Surrogate-model predictions

Fm-3m InTe(100) on Cmcm Hf3AlN(010) / surrogate r²SCAN+rVV10 / work of separation per unit area: 2.52 J/m²
Fe(110) on TiSi(110) (FeB structure) / surrogate r²SCAN+rVV10 (remark: this method has passed no lab check, and failed one on pairs that react) / interface separation energy: 3.53 J/m²